Machine-learning estimates, not calculations

compound, method, remark, work of separation [J/m2]
P-62m Pt2Ge(11-21) on a P6_3/mmc Zr(10-11) substrate, estimated r2SCAN+rVV10, -, 4.4
Cmcm AgCuS(110) on an I4/mmm Sr2TiO4(001) substrate, estimated r2SCAN+rVV10, -, 0.89
F-43m NdPdBi(110) on a P6_3mc CdSe(11-20) substrate, estimated r2SCAN+rVV10, -, 1.01
Fm-3m Ir(100) on a Fm-3m Au(111) substrate, estimated r2SCAN+rVV10, -, 3.39
P6_3/mmc VP(10-10) on a C222_1 Y3TaO7(110) substrate, estimated r2SCAN+rVV10, this method failed a lab check: work of separation, 1.23
C2/m Ni3Sn4(001) on a Pmmn CuTe(001) substrate, estimated r2SCAN+rVV10, -, 0.67
Imm2 Cu2GeTe3(101) on a Pm-3m VTc(111) substrate, estimated r2SCAN+rVV10, -, 3.36
Pm-3m TiRu(100) on a P6_3cm GdInO3(10-10) substrate, estimated r2SCAN+rVV10, this method failed a lab check: work of separation, 3.47
I4/mcm Cr5B3(112) on Pmn21 AgCu2PS4(010), estimated r2SCAN+rVV10, this method failed a lab check: work of separation, 2.98
P4/mbm V3B2(201) on an Imma MgB7(010) substrate, estimated r2SCAN+rVV10, this method failed a lab check: work of separation, 3.38
Pnma Ca2Ge(001) on Pna21 BeSiN2(010), estimated r2SCAN+rVV10, -, 1.38
Pnma PbBr2(001) on a P6_3/mmc Sc2O2S(0001) substrate, estimated r2SCAN+rVV10, -, 0.28
I4/mmm Ba3In2O6(001) on an Ibam SiSe2(110) substrate, estimated r2SCAN+rVV10, -, 0.24
Rh(001)–O-ended delafossite-structured PtCoO2(0001) interface, estimated r2SCAN+rVV10, "this method has passed no lab check, and failed one on pairs that react", 3.2
R-3m Ti5Al2C3(0001) on a P4_2/nmc HfO2(101) substrate, estimated r2SCAN+rVV10, this method failed a lab check: work of separation, 2.47
Pm-3m ScPt3(110) on a Fm-3m PbF2(110) substrate, estimated r2SCAN+rVV10, this method failed a lab check: work of separation, 1.74
Im-3m Mo(110) on a P2_1/m Ir4Si5(100) substrate, estimated r2SCAN+rVV10, -, 3.66
P6_3/mmc Ti3Al(0001) on a Pm-3m YB6(111) substrate, estimated r2SCAN+rVV10, -, 4.09
P-6m2 MoP(10-10) on a Cmcm BaPd(111) substrate, estimated r2SCAN+rVV10, -, 2.17
Fm-3m ZrN(100) on Fm-3m Ac(100), estimated r2SCAN+rVV10, -, 1.44
Fm-3m NdTe(100) on a P2_13 CoSi(111) substrate, estimated r2SCAN+rVV10, -, 2.34
C2/m CuAl(10-1) on a P6_3/mmc Ti2GaN(0001) substrate, estimated r2SCAN+rVV10, -, 3.93
Pm-3m HoHg(110) on a Cmcm ScSi(010) substrate, estimated r2SCAN+rVV10, -, 1.94
Im-3m Mo(110) on a R-3 ZnPdF6(0001) substrate, estimated r2SCAN+rVV10, this method failed a lab check: work of separation, 5.16